BiInSeS2 (P21/m, no. 11) was studied in ML-DD-RSH-CAM with spin-orbit coupling, where its predicted band-gap energy equals 1.69 eV. BaSrY2Ga2Ti2O12 (Cm) was studied in ML-DD-RSH-CAM with spin-orbit coupling, where its predicted band-gap energy equals 5.38 eV. Within ML-HSE06, Sc5Zr2TiN8 (R-3m) is found to have a predicted band-gap energy of 0.00 eV. Ba2CaGd6Te12 (I-42d, no. 122) was studied in ML-HSE06, where its predicted band-gap energy equals 1.42 eV. Within ML-HSE06, Y6SbN2P3 (C2/m, no. 12) is found to have a predicted band-gap energy of 0.00 eV. Within ML-HSE06, Ra3Li6Pa6Cu3Ni5O30 (C2/c, no. 15) is found to have a predicted band-gap energy of 1.80 eV. Within ML-HSE06, TiSi3N (Cc, no. 9) is found to have a predicted band-gap energy of 0.23 eV. KAlTeSe (F-43m, no. 216) was studied in ML-HSE06, where its predicted band-gap energy equals 2.79 eV.